These calculated values have been blurred a little, so none is exact

crystal; system; functional; binding energy Eb for EF = Ev + Eg/2 (energy released on pairing) [eV]
monoclinic hafnium oxide; zirconium-silicon pair (Zr_Hf–Si_Hf); approximate HSE06 hybrid DFT; 0.38